Learned estimates of DFT results for possibly hypothetical materials (not first-principles results).

When Pd2HfGe [Cmcm] is calculated with ML-r²SCAN, the energy of formation is -0.72 eV/atom. When the (112) facet of Al2SiSe [P-4m2] is calculated with ML-r2SCAN+rVV10, the ionization energy is 5.18 eV. We ran ML-HSE06 on Bi2ZrO4Se [P4/mmm] and found that its estimated band gap is 1.35 eV. When Cu(001) bonded to N-terminated Ti3AlN(111) is calculated with ML-r2SCAN+rVV10 (remark: this method failed a lab check), the work of separation is 3.15 J/m². When AlSi29C29N [Cm] is calculated with ML-HSE06, the estimated band gap is 2.96 eV. We ran ML-r²SCAN on CaCo4O7 [P21/m] and found that its estimated band gap is 1.02 eV. When amorphous gallium-germanium-tellurium-selenium (11 at.% Ga, 56 at.% Ge, 24 at.% Te and 9 at.% Se) is calculated with ML-HSE06 (remark: a learned potential made the glass), the estimated gap without tail states is 1.49 eV. When Sr3MnTi2O9 [P-3m1] is calculated with ML-r²SCAN, the estimated band gap is 1.94 eV.